Machine-learning estimates, not calculations

formula  functional  remark  work of interfacial separation [J/m²]
Fd-3m PrMg2(110) on P21/m HfS3(001)  estimated r2SCAN+rVV10  this method failed a lab check: work of separation  2.11
Fd-3m Y2Ti2O7(100) on P63mc CuI(11-20)  estimated r2SCAN+rVV10  -  0.64
I4/mmm Pa(101) on Fm-3m Co2MnSi(111)  estimated r2SCAN+rVV10  -  4.89
Fd-3m C(110)/F-43m LiAlGe(110) junction  estimated r2SCAN+rVV10  -  3.53
P-62m Pd2Si(10-10)/Fm-3m Cs2GeF6(111) junction  estimated r2SCAN+rVV10  this method failed a lab check: work of separation  0.29
Fm-3m CdO(100)/Fm-3m CaF2(111) junction  estimated r2SCAN+rVV10  -  0.6
P6_3/mmc NiSb(10-11)/Fm-3m Rh(111) junction  estimated r2SCAN+rVV10  -  3.08
Im-3m Nb(110)/Pm-3m TmIn3(111) junction  estimated r2SCAN+rVV10  -  2.92